At the ML-HSE06 level, Ba3InTe4Br [I4/mcm] shows a R (below E_g) of 0.18. According to ML-r2SCAN, AgCd3Sc7Sm4 [Fm-3m] has an imaginary dielectric function ε_2 (interband only) at 3 eV of 10. According to ML-r2SCAN, CsF6InSr [P312] has a hole eff. mass (c direction) of 17 m_e. At the ML-r2SCAN level, BHf24Sc14Si21 [P63/mcm] shows a 450 nm reflectance of 47 %. At the ML-r2SCAN level, CrMnScSi2 [I-4m2] shows a ħω of the lowest plasmon of 18 eV. At the ML-r2SCAN level, Ge3Sc2Ti3 [P63/mcm] shows a constant-volume specific heat capacity at 298 K of 0.41 J/(g K). At the ML-r2SCAN+rVV10 shifted to the HSE06 gap level, AsS5YZr [P63mc] shows a birefringence Δn at long wavelengths of 0.24. According to ML-r2SCAN shifted to the HSE06 gap, Ac2MnO2Te2 [P-4m2] has a birefringence Δn at long wavelengths of 0.08. At the ML-r2SCAN level, B5Pt9Rb3 [Cmcm] shows a cohesive energy with SOC of 5.1 eV/atom. According to ML-r2SCAN+rVV10, TaNb7I2Cl14O8 [C2] (at 300 K) has a lattice thermal conductivity (k_L) of 2.4 W/mK. At the ML-r2SCAN+rVV10 and r2SCAN level, AgSbSn3Sr6Te11 [P-1] shows an average longitudinal optical (LO) phonon energy of 14 meV. According to ML-r2SCAN, BaPtSn4 [Cmcm] has a ħω of the lowest plasmon of 12 eV.